# Predictions of a model fitted to DFT for known or invented materials (not simulated directly)

ML-hybrid DFT (HSE06) run on rhombohedral Li4SrP2 (lithium strontium phosphide) (space group R-3m), S_P defect (remark: further charges may be stable) finished: (0/+) thermodynamic transition level above the valence band edge = 1.65 eV
ML-DFT (r2SCAN) run on tetragonal MgHfMoO6 (magnesium hafnium molybdenum oxide) (space group P4_2nm), evaluated at temperature T = 300 K finished: κL (isotopically pure) = 4.1 W/m·K
ML-DFT (r2SCAN) run on triclinic K4HfAs2F14 (space group P-1) finished: electron band mass = 4.8 m_0
ML-DFT (r2SCAN) run on trigonal ZrMn3N4 (zirconium manganese nitride) (space group P-3m1) finished: resistivity ρ at 300 K = 89 μΩ·cm